Learned estimates of DFT results

With ML-r²SCAN+U, we obtain for GaCo2Pd2O9 (No. 36) (at T = 300 K) an isotopically pure lattice thermal conductivity of 22.5 W/(m K).

Calculations on a hydrogen interstitial in Ge2Sb2Se5 (No. 164) with an ML model of the study of a defect (r²SCAN+rVV10, against HSE06's band edges) (remark: further charges may be stable) yield a defect's formation energy in mid-gap, under the growth that favours it of 1.20 eV.

Calculations on non-crystalline Ge35As19S46 with ML-r²SCAN+D3 (remark: a learned potential made the glass) yield an estimated gap without tail states of 1.68 eV.

Calculations on Rb3BSb2 (P-1) with ML-r²SCAN+rVV10 (remark: without LO-TO splitting) yield a top optical phonon of 941 cm-1.

Calculations on the Pt3Sn(111)–lithium metasilicate-type Li2SiO3(100) interface with ML-r²SCAN+rVV10 with HSE06 band edges yield an electron barrier of 3.95 eV.

With an ML model of a dielectric-dependent hybrid+SOC, we obtain for SrHf0.25Ti0.75O3/CaHfO3 on SrTiO3(001) (remark: this method failed a lab check) an electron barrier from the first layer into the second of 2.63 eV.

Calculations on Sr3Al4Co6Si6Tc2 (No. 160) with ML-DFT-r2SCAN yield a bulk modulus of 106 GPa.

Calculations on the (100) MgPd2Tl surface (No. 139) with ML-DFT-r2SCAN yield a surface energy of 0.93 J/m2.

With ML-r²SCAN+U, we obtain for Cu6Al2CrTiO10 (Cm) (remark: without LO-TO splitting) a top optical phonon of 773 cm-1.

With an ML model of the study of a defect (r²SCAN, against HSE06's band edges, with one trapped carrier's self-interaction removed), we obtain for N on O's site in LuCuW2O8 (P2/c) (remark: further charges may be stable) a defect's formation energy in mid-gap, under the growth that favours it of 2.38 eV.

Calculations on VSi2 on InAlAs2(001) with ML-DFT-r2SCAN yield an interface energy of 1.68 J/m².

Calculations on Tb on α-Ga2O3(0001) with ML-DFT-r2SCAN yield an interface energy of -6.98 J/m².

Calculations on amorphous Nb52W29Si19 oxide with ML-r²SCAN+rVV10 (remark: a learned potential made the glass) yield a density of 4.03 g/cm³.

Calculations on Au as a dilute alloying solute in body-centered cubic Pt with ML-DFT-r2SCAN yield a heat of solution from its element of 0.23 eV.

With ML-DFT-r2SCAN, we obtain for non-crystalline 43.3La2O3-42.5GeO2-14.2Ta2O5 (mol%) (remark: a learned potential made the glass) a formation energy of -3.15 eV/atom.

With ML-DD-RSH-CAM, we obtain for a sulfur self-interstitial in CuInS2 (No. 122) (remark: further charges may be stable) a transition level above valence band (+1/0) of 0.64 eV.